Estimates, from a fitted model

Columns: ML-estimated thermal conductivity [W/(m K)]; ML-estimated bulk modulus K [GPa]; ML-estimated Debye temperature [K]; ML-estimated formation enthalpy [eV/atom]; ML-estimated volume per atom [Å³ per atom]
Y<sub>0.9</sub>Fe<sub>0.1</sub>P, 2.17, 90, 383, -1.60, 21.7
Y<sub>5</sub>S<sub>7</sub>, 2.74, 79, 322, -2.39, 22.9
Rh0.94Ru0.06P3, 19.8, 170, 527, -0.58, 15.68
LaIn<sub>3</sub>Ag<sub>6</sub>O<sub>9</sub>, 1.47, 120, 263, -1.28, 14.78
Sc<sub>2</sub>SnO<sub>5</sub>, 7.9, 170, 550, -3.19, 12.90
rhombohedral Mo<sub>0.98</sub>Al<sub>0.02</sub>B<sub>2</sub> (R-3m, #166), 70, 290, 804, -0.46, 8.86
AgI0.85Br0.15, 0.181, 26, 108, -0.32, 31.7
BaBe<sub>2</sub>Sb<sub>2</sub>, 3.88, 50, 279, -0.49, 24.3